Machine-learning estimates, not calculations

| Crystal | Space group | Case | Method | Remark | Result |
|---|---|---|---|---|---|
| wurtzite GaN | - | 1NN complex of a single Li atom replacing Ga with one Zr atom in place of a host Ga atom | ML-HSE06 | shallow levels aren't counted | +1/0 thermodynamic level (from VBM) 0.13 eV |
| monoclinic HfO2 | P21/c | F_O-Nb_Hf complex | ML-HSE06 | - | complex binding energy, F_O(+1) + Nb_Hf(+1) → F_O–Nb_Hf(+2) -0.31 eV |
| bulk hexagonal BN | - | Fe_B substitution next to scandium replacing a boron atom | ML-HSE06 | shallow levels aren't counted | -1/-2 transition level relative to the CBM (downward) 0.06 eV |
| alpha-aluminium oxide | - | defect pair of yttrium at the aluminum position and vanadium at an interstitial site | ML-estimated DFT-HSE06 | - | binding energy (positive if they attract) (Y_Al(0) + vanadium_i(-1) + e⁻ → Y_Al–vanadium_i(-2)) 0.95 eV |
| MgO | Fm-3m | Fe hopping via vacancies, rock-salt, on Mg's site, paired with a vacancy of Mg, charge -2 | surrogate r2SCAN | - | migration enthalpy 2.05 eV |
| zinc-blende ZnS | - | complex of Be substituting for Zn and a H atom at an interstitial site | estimated HSE06 | - | energy gain upon Be_Zn(0) + H_i(-1) → Be_Zn–H_i(-1) 0.37 eV |
| α-quartz SiO2 | P3221 | H_i-Li_i pair | surrogate HSE06 | shallow levels aren't counted | thermodynamic +2/0 level above the valence band 3.59 eV |
| beta-Si3N4 | P63/m | Ca replacing a Si atom next to a Si vacancy | ML-estimated HSE06 | - | defect-pair binding energy for Ca_Si(-2) + v_Si(-3) → Ca_Si–v_Si(-5) -1.19 eV |
| beta-Ga2O3 | C2/m | S on O's site next to interstitial O | surrogate HSE06 | shallow levels aren't counted | transition level above valence band (+2/0) 2.34 eV |
| HfZrO4 | Pc | Te replacing an O atom beside Cd at a Zr site, an ordered alloy | surrogate HSE06 | shallow levels aren't counted | transition level above valence band (+6/+4) 0.57 eV |
| Sc2O3 | Ia-3 | diffusing Re interstitials in the +3 charge state, bixbyite | estimated HSE06 | - | rate-limiting migration barrier 2.38 eV |
| 4H-SiC | - | Si_C-Te_C complex | ML-predicted HSE06 | - | energy gain upon Si_C(0) + Te_C(+2) → Si_C–Te_C(+2) -0.02 eV |
| monoclinic ZrO2 | - | Lu_Zr-O_i pair | ML-predicted HSE06 | - | energy gain upon Lu_Zr(-1) + O_i(+2) → Lu_Zr–O_i(+1) 0.78 eV |
| zinc-blende SiGe | - | P on the Si sublattice directly beside a single Ta atom replacing Si, an ordered alloy | ML-estimated HSE06 | - | neutral-state association energy 0.42 eV |
| rutile GeO2 | - | Ga atom occupying a Ge site paired with S substituting for O | estimated HSE06 | shallow levels aren't counted | ε(0/-1) above the valence band maximum 1.38 eV |
| wurtzite AlN | - | Ti on Al's site next to interstitial C | ML-predicted HSE06 | - | binding energy (positive if they attract) (Ti_Al(+1) + C_i(0) → Ti_Al–C_i(+1)) 0.9 eV |